# Predictions of a model fitted to DFT for known or invented materials

| crystal | theory | unrelaxed work of separation W$_{sep}$ [J/m²] |
|---|---|---|
| monolayer WSi2N4 on CoSi2(111) | ML-r²SCAN+rVV10 | 0.34 |